Estimates for ideal, clean interfaces

hexagonal Ru(101̄1) on an orthorhombic CdP₂(110) substrate | estimated r²SCAN+rVV10 (remark: this method failed a lab check: work of separation) | work of separation 2.76 J m⁻²
L12 NbRh₃(111) on a tetragonal TiAl₃(101) substrate | estimated r²SCAN+rVV10 | work of separation 4.47 J m⁻²
Na(110)/O-terminated PtCoO₂(0001) | estimated r²SCAN+rVV10 (remark: this method has passed no lab check, and failed one on pairs that react) | work of separation 3.35 J m⁻²
P6/mmm YB2(10-10) on P-6m2 MoP(10-10) | estimated r²SCAN+rVV10 | work of separation 3.59 J m⁻²
body-centered cubic Mo(110) on a γ-Ca₂GeO₄(100) substrate | estimated r²SCAN+rVV10 (remark: this method failed a lab check: work of separation) | work of separation 0.83 J m⁻²
cubic NiAl(111) on a hexagonal Sc₂O₂S(0001) substrate | estimated r²SCAN+rVV10 (remark: this method failed a lab check: work of separation) | work of separation 1.28 J m⁻²
cubic ZrMo₂(100) on a trigonal CaI₂(0001) substrate | estimated r²SCAN+rVV10 (remark: this method failed a lab check: work of separation) | work of separation 0.54 J m⁻²
P-3m1 TiSe2(0001) on Pnma BaCO3(100) | estimated r²SCAN+rVV10 (remark: this method failed a lab check: work of separation) | work of separation 0.29 J m⁻²
orthorhombic Y₃Ge₄(001) on an orthorhombic ZrTe₅(021) substrate | estimated r²SCAN+rVV10 | work of separation 1.39 J m⁻²
I4/mmm HfH2(101) on P63mc BeO(10-10) | estimated r²SCAN+rVV10 (remark: this method failed a lab check: work of separation) | work of separation 0.82 J m⁻²
rhombohedral InSe(0001) on an orthorhombic Ca₃GeO(110) substrate | estimated r²SCAN+rVV10 | work of separation 0.72 J m⁻²
trigonal TiS₂(0001) on a chalcopyrite-type CuPN₂(100) substrate | estimated r²SCAN+rVV10 | work of separation 0.73 J m⁻²
CsCl-type HoMg(110) on a L12 VRh₃(111) substrate | estimated r²SCAN+rVV10 | work of separation 3.66 J m⁻²
delafossite PtCoO₂(011̄2) on a hexagonal Re(101̄0) substrate | estimated r²SCAN+rVV10 | work of separation 3.28 J m⁻²
cubic FeCo(110) on a cubic V₃Sn(100) substrate | estimated r²SCAN+rVV10 | work of separation 4.01 J m⁻²
cubic K₂SnCl₆(100) on an orthorhombic Ag₂SeO₄(001) substrate | estimated r²SCAN+rVV10 | work of separation 0.42 J m⁻²
cubic BaNbO₃(110) on a trigonal ZrTe₂(0001) substrate | estimated r²SCAN+rVV10 | work of separation 0.58 J m⁻²
Pnma Ir2Si(010) on Pm-3n Nb3Ge(100) | estimated r²SCAN+rVV10 | work of separation 4.52 J m⁻²
rhombohedral Y₂C(0001) on a hexagonal YGa₂(101̄1) substrate | estimated r²SCAN+rVV10 | work of separation 2.14 J m⁻²
Fm-3m Cu(100) on Fm-3m NaH(100) | estimated r²SCAN+rVV10 (remark: this method failed a lab check: work of separation) | work of separation 0.88 J m⁻²
Be(0001)/V-terminated V₃Si(111) | estimated r²SCAN+rVV10 (remark: this method has passed no lab check, and failed one on pairs that react) | work of separation 3.87 J m⁻²
tetragonal MoSi₂(001) on a cubic BaSnO₃(100) substrate | estimated r²SCAN+rVV10 (remark: this method failed a lab check: work of separation) | work of separation 2.3 J m⁻²
tetragonal TiSb₂(112) on a CsCl-type HoRh(100) substrate | estimated r²SCAN+rVV10 | work of separation 3.22 J m⁻²
Sc(0001)/MgB-terminated MgB₂(101̄4) | estimated r²SCAN+rVV10 (remark: this method has passed no lab check, and failed one on pairs that react) | work of separation 3.19 J m⁻²